Estimated by a model fitted to DFT

Within estimated r²SCAN+rVV10, TaN(101̄0) (P6̄2m) grown on cubic Rb₂Se(110) (remark: this method failed a lab check: work of separation) is found to have a work of separation of 1.38 J/m². fcc Pd(111) grown on tetragonal AlGaAs₂(100) [zincblende (110)] was studied in estimated r²SCAN+rVV10 (remark: this method failed a lab check: work of separation), where its work of separation equals 2.5 J/m². P4/mmm MnGa(001) on P63/mmc Nb4AlC3(0001) was studied in estimated r²SCAN+rVV10, where its work of separation equals 4.33 J/m². Within estimated r²SCAN+rVV10, Pm-3m TmIn3(110) on Pm-3m Sc3InN(100) is found to have a work of separation of 2.08 J/m². Within estimated r²SCAN+rVV10, B2 HoMg(100) grown on orthorhombic ThS₂(100) (remark: this method failed a lab check: work of separation) is found to have a work of separation of 2.21 J/m². Cmcm ScGe2(021) on R-3m PtCoO2(01-12) was studied in estimated r²SCAN+rVV10, where its work of separation equals 2.09 J/m². Within estimated r²SCAN+rVV10, P-6m2 WC(10-10) on P42/mnm MoO2(100) is found to have a work of separation of 1.49 J/m². Within estimated r²SCAN+rVV10, orthorhombic Cu₂SnTe₃(010) grown on cubic Si(110) (remark: this method failed a lab check: work of separation) is found to have a work of separation of 1.29 J/m². R-3 NiTiO3(0001) on F-43m ZnTe(111)A was studied in estimated r²SCAN+rVV10, where its work of separation equals 1.1 J/m². tetragonal Fe₂B(211) grown on hexagonal AuSn(0001) was studied in estimated r²SCAN+rVV10, where its work of separation equals 2.7 J/m². Within estimated r²SCAN+rVV10, orthorhombic Nb₂C(100) grown on tetragonal WSi₂(001) is found to have a work of separation of 4.06 J/m². Within estimated r²SCAN+rVV10, R-3m MgCN2(01-12) on Fdd2 Sr3As4(010) is found to have a work of separation of 0.43 J/m². Within estimated r²SCAN+rVV10, Pm-3m LaZn(110) on P-3m1 SiTe2(01-11) is found to have a work of separation of 2.01 J/m². Within estimated r²SCAN+rVV10, P63/mmc Ru(10-11) on C2/m Sr2Ru3O10(100) is found to have a work of separation of 2.36 J/m². α-W(111) grown on zinc-blende ZnTe(111)A was studied in estimated r²SCAN+rVV10 (remark: this method failed a lab check: work of separation), where its work of separation equals 2.17 J/m². Within estimated r²SCAN+rVV10, kagome CoSn(101̄0) grown on Mn5Si3-type Y₅Si₃(101̄0) is found to have a work of separation of 2.79 J/m². Within estimated r²SCAN+rVV10, tetragonal Zr₂Ni(101) grown on cubic ScS(100) is found to have a work of separation of 1.72 J/m². B20 PdGa(111) grown on monoclinic CuAl(001) was studied in estimated r²SCAN+rVV10, where its work of separation equals 3.04 J/m². α-Ta(110) grown on rock-salt CdO(100) was studied in estimated r²SCAN+rVV10 (remark: this method failed a lab check: work of separation), where its work of separation equals 3.76 J/m². Within estimated r²SCAN+rVV10, β-WP₂(010) grown on α-Mg₃Sb₂(101̄1) (remark: this method failed a lab check: work of separation) is found to have a work of separation of 0.78 J/m². Within estimated r²SCAN+rVV10, tetragonal Zr₂Si(101) grown on hexagonal Ti₂GaC(0001) is found to have a work of separation of 3.55 J/m². Ag(111) in contact with YOF(0001) was studied in estimated r²SCAN+rVV10 (remark: this method failed a lab check: a work of adhesion's change between two substrates), where its work of separation equals 0.46 J/m². Within estimated r²SCAN+rVV10, cubic ZrB₁₂(100) grown on cubic NaF(100) (remark: this method failed a lab check: work of separation) is found to have a work of separation of 0.46 J/m². Within estimated r²SCAN+rVV10, tetragonal InBi(001) grown on trigonal SrZn₂P₂(0001) (remark: this method failed a lab check: work of separation) is found to have a work of separation of 0.51 J/m².